{"formula": "ScNa2P", "sg": "P4/mmm", "xc": "ML-r2SCAN", "volume-specific absorption cross-section σ_abs/V of a small sphere in H₂O (400–700 nm) [μm²/μm³]": 18}